Task: estimate the ML-r2SCAN+U result for Ca2SmV2FeO10 [P-1].
Answer: Poisson ratio 0.305

Task: estimate the ML-HSE result for SrCrSiGeO6 [P-1].
Answer: refractive index 1.77